Estimates for ideal, clean interfaces

Tm$_{2}$O$_{2}$S(0001)/LaGaO$_{3}$(110) interface by ML-estimated r2SCAN+rVV10 -> work of separation 1.05 J/m²